Estimates from a network trained on simulations for materials that may not exist:

When BAsSe3 (P21/c) is calculated with ML-r2SCAN + SOC, the valence spin splitting is 0.0 meV.
When amorphous lithium-antimony-tellurium-selenium (26 at.% Li, 27 at.% Sb, 21 at.% Te and 26 at.% Se) is calculated with ML-r2SCAN+rVV10 (remark: a learned potential made the glass), the mean bond length is 2.64 Å.
When rhombohedral CuAlO2 (01-12) with a cubic SrMg (100) overlayer is calculated with ML-r2SCAN+rVV10 with HSE06 band edges (remark: this method failed a lab check), the hole barrier is 2.6 eV.
When orthorhombic lithium titanium vanadium oxide LiTi2V3O12 (Cmcm) is calculated with ML-r²SCAN, the formation energy with spin-orbit coupling is -2.8 eV/atom.
When monoclinic CeNb9Te3Se12 (Cm) is calculated with ML-r²SCAN, the interband ε2 (3 eV) is 11.
We ran ML-r²SCAN on monoclinic Na2Ge3O7 (P21/c) and found that its r2SCAN gap without the coupling is 3.6 eV.
We ran ML-r2SCAN+rVV10 on trigonal cesium rubidium potassium antimonide CsRbKSb (P-3m1) and found that its distance to the next conduction band is 1.5 eV.
When tetragonal YCr2Ge2Bi (P4/mmm) is calculated with ML-r²SCAN, the bulk over shear modulus is 1.9.